{"formula": "Nd3As2Se", "sg": "Immm, No. 71", "xc": "ML-r²SCAN+rVV10", "enthalpy of formation [eV/atom]": -1.98}